Within ML-DFT-HSE06, Y$_4$AgGa$_3$ [Fm$\bar{3}$m, No. 225] is found to have a predicted E$_{gap}$ of 0.00 eV. Within an ML model of a dielectric-dependent hybrid+SOC, β-In$_{0.25}$Al$_{0.75}$GaO$_3$/β-Al$_{0.75}$In$_{0.5}$Ga$_{0.75}$O$_3$, coherently strained to ($\bar{2}$01)-oriented β-Ga$_2$O$_3$ (remark: this method failed a lab check) is found to have an E$_v$(β-Al$_{0.75}$In$_{0.25}$GaO$_3$) - E$_v$(β-Al$_{0.75}$In$_{0.5}$Ga$_{0.75}$O$_3$) of -0.26 eV. Within ML-r²SCAN with HSE06's shift, glassy In$_{40}$Se$_{35}$Te$_{25}$ (remark: a learned potential made the glass; this method failed a lab check) is found to have a predicted Tauc-plot optical bandgap of 1.03 eV. Within ML-r²SCAN+rVV10, glassy H$_2$Nb$_{98}$ (ρ = 2.404 g/cm³) (remark: a learned potential made the glass) is found to have an energy of formation ΔE$_f$ of 0.27 eV atom⁻¹. Within ML-DFT-HSE06, Co$_2$HfGe [Cmcm, No. 63] is found to have a predicted E$_{gap}$ of 0.00 eV. Within ML-DFT-r2SCAN, amorphous HfO$_2$ with a crystalline Ir$_3$Ni metal gate (remark: a learned potential made the glass) is found to have an ideal work of separation with unrelaxed surfaces of 1.44 J/m². Within ML-DFT-r2SCAN, Zr-doped Al at 900 K is found to have a ΔG$_{seg}$ at grain boundaries of -0.42 eV. BiIn$_2$TeO$_8$ [Cmmm, No. 65] was studied in ML-DFT-r2SCAN, where its heat of formation equals -1.36 eV atom⁻¹.